Surrogate-model predictions

estimated HSE06 gives Y on the Si sublattice and the Si_N substitutional defect on neighbouring sites in beta-Si3N4 in P63/m (remark: shallow levels aren't counted) a ε(0/-2) measured down from the conduction band edge of 1.84 eV.
surrogate HSE06 predicts that Se occupying one C site with a vacancy left by a missing C atom as its nearest neighbour in diamond (remark: shallow levels aren't counted) has an energy of the -1/-2 transition below the conduction band bottom of 0.59 eV.